{"compound": "Bi3ScTa12O36", "space_group": "Cm", "method": "ML-HSE06, on the structure from r²SCAN", "electronic permittivity in HSE06": 4.80}
{"compound": "SbYP2S6", "space_group": "No. 4", "method": "ML-r2SCAN", "electronic permittivity": 6.44}
{"compound": "BaMg2Si2O7", "space_group": "P21", "method": "ML-r²SCAN+rVV10 and HSE06", "electronic permittivity": 2.62}
{"compound": "AgHgSCl", "space_group": "No. 51", "method": "ML-HSE06", "electronic permittivity": 4.80}
{"compound": "ordered Li2Ta1.5Nb1.5ClO6", "space_group": "No. 146", "method": "ML-r2SCAN", "electronic permittivity by r2SCAN": 6.68}
{"compound": "GaSb3(PO4)6", "space_group": "No. 146", "method": "ML-HSE06", "electronic permittivity": 2.69}
{"compound": "Zn2AlO2N", "space_group": "Cmc21", "method": "ML-r²SCANh", "electronic permittivity": 3.85}
{"compound": "MgAl2Ta2O9", "space_group": "No. 9", "method": "ML-HSE06, on the structure from r²SCANh", "electronic permittivity in HSE06": 3.85}
{"compound": "Rb3Rh(AsO4)2", "space_group": "No. 164", "method": "ML-r2SCAN", "electronic permittivity by r2SCAN": 3.40}
{"compound": "Cd4SeS3", "space_group": "Pmn21", "method": "ML-r²SCAN and r²SCAN+rVV10", "electronic permittivity": 5.63}
{"compound": "Tb2Ge2PbO7", "space_group": "No. 4", "method": "ML-HSE06", "electronic permittivity": 4.07}
{"compound": "RbBi2F7", "space_group": "P-1", "method": "ML-HSE06", "electronic permittivity": 2.72}
{"compound": "Ba3SrSb2O9", "space_group": "P-3m1", "method": "ML-r2SCAN", "electronic permittivity": 3.92}
{"compound": "AcPtF7", "space_group": "No. 4", "method": "ML-r²SCAN0", "electronic permittivity": 2.29}
{"compound": "Ca3GdLuAl2P2O14", "space_group": "No. 31", "method": "ML-HSE06", "electronic permittivity": 3.16}
{"compound": "Ba2GaNbO6", "space_group": "Fm-3m", "method": "ML-r2SCAN", "electronic permittivity": 4.74}
{"compound": "ordered GeTe0.75Se0.0625S0.1875", "space_group": "No. 2", "method": "ML-r²SCAN and r²SCAN+rVV10", "electronic permittivity": 24.2}
{"compound": "SrCaMgP2", "space_group": "No. 156", "method": "ML-r2SCAN", "electronic permittivity by r2SCAN": 6.82}
{"compound": "Ba5IrPdO8", "space_group": "No. 2", "method": "ML-HSE06", "electronic permittivity": 4.64}
{"compound": "Sr2PN3", "space_group": "No. 64", "method": "ML-HSE06", "electronic permittivity": 4.56}
{"compound": "Ga2AlAsSe3", "space_group": "No. 8", "method": "ML-r²SCAN and r²SCAN+rVV10", "electronic permittivity": 7.39}
{"compound": "YMnFeO4", "space_group": "No. 2", "method": "ML-r²SCANh", "electronic permittivity": 4.45}
{"compound": "MnPtCl6", "space_group": "No. 5", "method": "ML-HSE06", "electronic permittivity": 4.12}
{"compound": "Rb4PbO3", "space_group": "Pbca", "method": "ML-HSE06", "electronic permittivity": 3.21}